Approximate values from a learned model for materials that may not exist (not calculations):

Ca8Hf15IrO40 (P1) was studied in ML-DFT-HSE06, where its estimated electronic band gap equals 2.36 eV.

InGaLa<sub>3</sub> (P6<sub>3</sub>/mmc, No. 194) was studied in ML-DFT-r2SCAN, where its K<sub>0</sub> equals 42.4 GPa.

Within ML-DFT-r2SCAN, amorphous (Y<sub>2</sub>O<sub>3</sub>)<sub>0.361</sub>(SiO<sub>2</sub>)<sub>0.639</sub> (remark: a learned potential made the glass) is found to have a ΔE<sub>form</sub> of -3.40 eV/atom.

the a-In<sub>0.7</sub>B<sub>0.3</sub>O<sub>1.5</sub>/4H-SiC insulator-semiconductor interface was studied in ML-r2SCAN with hybrid band edges (remark: a learned potential made the glass; this method failed a lab check), where its CBO (In<sub>0.7</sub>B<sub>0.3</sub>O<sub>1.5</sub> relative to 4H-SiC) equals -1.72 eV.

Ru<sub>2</sub>Si on top of AlGaAs<sub>2</sub>(001) was studied in ML-DFT-r2SCAN, where its interfacial energy equals 1.13 J/m2.

Within ML-DFT-r2SCAN, a dilute Ba impurity in Hf (Pm-3n, No. 223) is found to have a heat of solution ΔH<sub>sol</sub> from the pure element of 2.85 eV.

Within ML-PBE0, a niobium dopant on a silicon site in SiO<sub>2</sub> (P3<sub>2</sub>21, No. 154) (remark: further charges may be stable) is found to have a transition level ε(+/0) measured from the VBM of 4.86 eV.

NaCa2YTe4 (P2/m) was studied in ML-r2SCAN+rVV10, where its K<sub>0</sub> equals 39.1 GPa.